Estimates for ideal, clean interfaces

ML-estimated r2SCAN+rVV10 run on I4/m Zr₅Te₄(110) on Ibam SiS₂(010) (remark: this method failed a lab check: work of separation) finished: work of separation = 0.4 J/m²